# ML estimates for possibly hypothetical materials

compound & space group & functional & remark & result \\
\hline
Nb3Au on AlN(0001) & - & ML-r²SCAN with HSE06 band edges & this method failed a lab check & n-type barrier height 2.49 eV \\
amorphous Ni90Mg10 oxynitride with 79% N & - & ML-r²SCAN+rVV10 & a learned potential made the glass & Young's modulus (Y) 107 GPa \\
Ru2B3/AlGaAs2(001) & - & ML-r²SCAN & - & interfacial energy per unit area (γ_int) 1.36 J/m^2 \\
Bi3InS & C2/m & ML-r²SCAN & - & predicted band-gap energy 0.00 eV \\